Bi5W2O12 (C2/m, No. 12) | ML-DFT-r2SCAN (remark: without LO-TO splitting) | highest Γ-point phonon frequency 768 cm⁻¹
CsRbK2OBr2 (I4mm, No. 107) | ML-r²SCAN+rVV10 | hole effective mass 1.73 m_0
Na3Y3P4Se2O6 (C2/m, No. 12) | ML-r²SCAN+rVV10 | ΔHf -2.30 eV per atom
Pb3BiAuS5 (R3m, No. 160), (0001) face | ML-DFT-r2SCAN | specific surface energy 0.18 J/m^2
Na2CrCO2F6 (C2/m, No. 12) | ML-DFT-r2SCAN | predicted band-gap energy 1.41 eV
Mg8TcSn7As16 (P-4, No. 81) | ML-DFT-HSE06 | predicted band-gap energy 0.95 eV
Ba2La2Se5 (Cmce) | ML-r²SCAN and r²SCAN+rVV10 | high-frequency dielectric constant 6.66
Sr3Cr4O9 (P-1, No. 2) | ML-DFT-r2SCAN | hole effective mass 14.3 m_0
AlxGa1−xP (x = 0.9375)/InxAl1−xAs (x = 0.4375) heterojunction (substrate: GaAs0.0625Sb0.9375(001)) | ML-HSE06 with spin–orbit coupling (remark: this method failed a lab check) | VBM of the first layer relative to the second layer -0.19 eV
GeSbTe3 (P-31m, No. 162), (2-1-12) face, from the bulk band edges | ML-r²SCAN+rVV10 | E_vac − E_VBM 4.73 eV
Au (001)–B-terminated AlB2 (10−14) interface | ML-r²SCAN+rVV10 (remark: this method failed a lab check) | interfacial cleavage energy 2.62 J/m^2
TaSr (I4/m, No. 87) | ML-DFT-r2SCAN | predicted band-gap energy 0.00 eV
Ag (110)–single-layer GaS interface | ML-r²SCAN+rVV10 with HSE06 band edges (remark: this method failed a lab check) | n-type Schottky barrier height 0.39 eV
Cmcm Ca3VN3 (001)/R3m MoS2 (0001) heterojunction | ML-r²SCAN+rVV10 with HSE06 band edges | VBM of the film relative to the substrate 0.17 eV
Al3Sc (111)–YOF (0001) interface | ML-r²SCAN+rVV10 with HSE06 band edges | n-type Schottky barrier height 2.32 eV
In2CTe (I-42d, No. 122), (101) face | ML-r²SCAN+rVV10 | E_vac − E_VBM 4.94 eV